Crystal, Theory, Remark, Work of interfacial separation [J/m²]
"MnPd(110) on top of cubic carbon(111), fit 2", ML-r2SCAN+rVV10, this method failed a lab check, 4.6
P63/mmc K3Sb(0001) on R-3c NdAlO3(11-20), ML-r2SCAN+rVV10, this method failed a lab check, 0.5
strontium selenide (100) on top of VIr3(100), ML-r2SCAN+rVV10, this method failed a lab check, 1.7
"Fm-3m Pb(100) on Pbam Ru5Si3(010), fit 2", ML-r2SCAN+rVV10, this method failed a lab check, 2.2
Co2FeGa(110) on top of gallium arsenide (110), ML-r2SCAN+rVV10, this method failed a lab check, 2.3
TbMg(110) on top of Na2HgO2(110), ML-r2SCAN+rVV10, this method failed a lab check, 3.6
ScPdSb(110) on top of HoMg(100), ML-r2SCAN+rVV10, this method failed a lab check, 2.3
monoclinic molybdenum dioxide (10-1) on top of ferroelectric orthorhombic zirconia(100), ML-r2SCAN+rVV10, this method failed a lab check, 2.8